Crystal  Symmetry  Theory  Magnetic moment [Bohr magnetons per atom]
Cu2PtSi2As3S2  Imm2  ML-DFT-HSE06  0.00
rubidium silver mercury chloride Rb3AgHg2Cl9  P-1  ML-r2SCAN+rVV10  0.00
strontium lanthanum plutonium oxide SrLaPuO6  R3  ML-DFT-r2SCAN  0.02
scandium niobium germanide ScNbGe  I4/mmm  ML-DFT-r2SCAN  0.01